# Values estimated by a neural network (not calculations)

Sc3N2 (space group R-3c), (11-20) surface
functional: ML-BEEF-vdW, on RPBE's structures
E$_{ads}$(O) from BEEF-vdW: -3.50 eV

amorphous As58Y42 oxide
functional: an ML model of a learned potential
mass per unit volume: 4.39 g/cm^3

non-crystalline germanium-arsenic-selenium (19 at.% Ge, 10 at.% As and 71 at.% Se)
functional: an ML model of a learned potential
mass per unit volume: 3.98 g/cm^3

non-crystalline La$_{32.3}$Ti$_{9.1}$O$_{42.2}$N$_{16.4}$
functional: ML-r2SCAN+rVV10
remark: a learned potential made the glass
Young's modulus: 80 GPa

Sr$_{3}$BiN(100) contacted by chromium dioxide (100)
functional: ML-r2SCAN+rVV10 with HSE06 band edges
remark: this method failed a lab check
electron barrier height: 0.96 eV

tetragonal Tm$_{4}$As$_{3}$S$_{3}$ (space group P4mm), (001) slab
functional: ML-r²SCAN
E$_{surf}$: 0.64 J/m^2

triclinic NaLaCl$_{4}$ (space group P$\bar{1}$)
functional: ML-HSE06
high-frequency dielectric constant: 3.04

cubic Y$_{2}$Ti$_{7}$Nb$_{4}$Si$_{9}$ (space group Fm$\bar{3}$m)
functional: ML-r²SCAN
remark: without LO-TO splitting
highest optical phonon frequency at Γ: 435 cm-1

cubic LiWAs (space group F$\bar{4}$3m), (110) slab
functional: ML-RPBE
ΔE_Cl (RPBE): -1.83 eV

monoclinic UTa$_{2}$C$_{3}$ (space group C2/m), (10$\bar{1}$) slab
functional: ML-r²SCAN
electron work function: 2.95 eV

tetragonal SrCu$_{8}$Si$_{4}$ (space group I4/m)
functional: ML-r²SCAN
enthalpy of formation: -0.16 eV atom⁻¹

orthorhombic MnZrIr$_{2}$Ga$_{4}$ (space group Amm2)
functional: ML-r²SCAN
estimated E$_{g}$: 0.00 eV

interface between crystalline Ir$_{3}$Zr and a-ZrO$_{2}$
functional: ML-r²SCAN
remark: a learned potential made the glass
work of separation W$_{sep}$ without relaxation: 3.49 J/m^2

orthorhombic LaY$_{5}$Sr$_{6}$ (space group Cmmm)
functional: ML-r²SCAN
estimated E$_{g}$: 0.00 eV

1L-WS$_{2}$ with an a-Ti$_{0.9}$Ta$_{0.1}$O$_{1.25}$N$_{0.53}$ overlayer
functional: ML-r2SCAN with hybrid band edges
remark: a learned potential made the glass; this method failed a lab check
conduction band offset ΔE$_{c}$ (positive if lower in WS$_{2}$): -0.05 eV

monoclinic ScAs$_{3}$Se$_{6}$ (space group Cm), (20$\bar{1}$) slab, from the bulk band edges
functional: ML-r2SCAN+rVV10
ionization energy: 5.29 eV